Machine-learning estimates, not calculations

crystal & case & theory & migration barrier [eV] \\
\hline
zircon-type ZrSiO$_{4}$ & $\mathrm{V_{O}}$-mediated $\mathrm{Br_{O}}$ diffusion, +1 charge state & estimated r2SCAN & 4.03 \\